Approximate values from a learned model for known or invented materials (not simulated directly).

With ML-r2SCAN, we obtain for Sc$_4$LiYS$_8$ in R3m an electronic polarizability of 45.8 Å³ per formula unit.
With ML-HSE06, we obtain for MoZn$_3$Te$_8$ in P$\bar{6}$m2 an electronic polarizability of 60.2 Å³ per formula unit.
With ML-r²SCAN+U and HSE06, we obtain for Fe$_3$MnBa$_3$B$_2$F$_{20}$ in I4/mcm an electronic polarizability of 30.8 Å³ per formula unit.
Calculations on SnHf$_3$Sr$_4$O$_{12}$ in P$\bar{1}$ with ML-r2SCAN yield an electronic polarizability of 30.9 Å³ per formula unit.
With ML-r²SCAN+U, we obtain for NiSr$_4$O$_6$ in R$\bar{3}$c an electronic polarizability of 20.6 Å³ per formula unit.
Calculations on As7TeO20 in C2 with ML-r2SCAN yield an electronic polarizability of 40.1 Å³ per formula unit.
Calculations on GaZrO$_4$F in Pc with ML-HSE06 yield an electronic polarizability of 8.7 Å³ per formula unit.
With ML-HSE06, we obtain for HgMg$_5$O$_6$ in C2/m an electronic polarizability of 13.6 Å³ per formula unit.
With ML-HSE06, we obtain for Sn$_3$AgLaCaS$_9$ in P4/mmm an electronic polarizability of 58.6 Å³ per formula unit.
Calculations on Pd$_3$Ca$_2$O$_8$ in R$\bar{3}$m with ML-r2SCAN yield an electronic polarizability of 25.1 Å³ per formula unit.
With ML-r2SCAN, we obtain for RbTaB2O6 in Cc an electronic polarizability of 13.4 Å³ per formula unit.
With ML-r²SCAN+U and HSE06, we obtain for PdCu$_2$MnSc$_2$O$_4$ in P$\bar{1}$ an electronic polarizability of 19.8 Å³ per formula unit.